{"formula": "K2UO4", "sg": "I4/mmm", "case": "Li interstitial (Li_i)", "xc": "ML-HSE06", "remark": "further charges may be stable", "ε(+1/0) − E_v [eV]": 2.9}
{"formula": "NiB2S4O16", "sg": "P-1", "case": "(100) surface, from the bulk band edges", "xc": "ML-r2SCAN", "ionization potential (IP) [eV]": 9.2}
{"formula": "DyAu2Si2", "sg": "I4/mmm", "xc": "ML-r2SCAN", "compression modulus [GPa]": 128}
{"formula": "NaTa0.5Sb0.5O3/YScO3 on SrSn0.25Ti0.75O3(001)", "xc": "an ML model of a dielectric-dependent hybrid+SOC", "remark": "this method failed a lab check", "valence-band edge of NaTa0.5Sb0.5O3 above that of YScO3 [eV]": -0.6}
{"formula": "Pr2Ni2In", "sg": "P4/mbm", "xc": "ML-r2SCAN", "Drude plasma frequency [eV]": 3.5}
{"formula": "SiTe2", "sg": "P2_1/c", "case": "(001) surface", "xc": "ML-r2SCAN+rVV10", "ionization potential (IP) [eV]": 5.3}
{"formula": "1L-α-In2Se3 (tetrahedral In down) contacted by NiTe2", "xc": "ML-r2SCAN+rVV10", "ideal work of separation (unrelaxed) [J/m^2]": 0.3}
{"formula": "amorphous GeO2-ZnO-WO3 (molar ratio 49:39:12)", "xc": "ML-r2SCAN with HSE06's shift", "remark": "a learned potential made the glass; this method failed a lab check", "estimated Tauc gap [eV]": 4.1}